Rough figures, taken from calculations and perturbed at random.

Within approximate r²SCAN+rVV10 with HSE06 band edges, the E_v(film) - E_v(substrate) for hexagonal MoSe2(0001)/tetragonal Cu2HgSiTe4(110) comes to -0.5 eV.
For a system consisting of orthorhombic CdP2(100)/cubic SrTe(100), the approximate r²SCAN+rVV10 with HSE06 band edges E_v(film) - E_v(substrate) is about 0.76 eV.
For orthorhombic Ge2ON2(100)/SiO2(101) [I-42d], the E_v(film) - E_v(substrate) at the approximate r²SCAN+rVV10 with HSE06 band edges level of theory is about 1.2 eV.
We report the approximate r²SCAN+rVV10 with HSE06 band edges E_v(film) - E_v(substrate) for monoclinic Nb2O5(100)/rhombohedral MoS2(0001) as about -2.9 eV.
